Cl6Se4W [C2/c] | ML-r2SCAN+rVV10 | ΔEf: -0.66 eV atom⁻¹
OSc2Se2 [Ibam] | ML-r2SCAN+U | compression modulus: 94 GPa
Hf22.1Ti5.9Nb4.6O67.4 glass | ML-r2SCAN+rVV10 (remark: a learned potential made the glass) | formation energy per atom: -3.54 eV atom⁻¹
SrY2O4 (strontium yttrium oxide) [Fd-3m] | ML-r2SCAN | ε∞: 3.50
W(110) coating on molybdite-type MoO3(100) | ML-r2SCAN+rVV10 with HSE06 band edges | n-type Schottky barrier: 0.35 eV
GeSbSeS glass (atomic ratio Ge:Sb:Se:S = 18:15:16:51) | ML-r2SCAN with HSE06's shift (remark: a learned potential made the glass; this method failed a lab check) | estimated Tauc band gap: 2.11 eV
interface of InAs with In0.0625Al0.9375As0.0625Sb0.9375, strained to InP (001) | ML-HSE06 + spin-orbit coupling (remark: this method failed a lab check) | VBM of InAs relative to In0.0625Al0.9375As0.0625Sb0.9375: -0.33 eV
In32.3Ca6.3Zn3.4O58.1 glass | ML-r2SCAN+rVV10 (remark: a learned potential made the glass) | density: 6.26 g/cm3
GaMg [C2/m], (100) surface plane | ML-r2SCAN | workfunction: 3.82 eV
Fe3GaSe2Te4 [P1], absolute temperature 300 K | ML-r2SCAN+rVV10 | isotopically pure κph: 3.3 W/(m K)
Ca8Mo15O32Sb [C2] | ML-r2SCAN+U | ΔEf: -2.33 eV atom⁻¹
CuPd2Pt3 [Pnna] | ML-r2SCAN | ΔEf: -0.06 eV atom⁻¹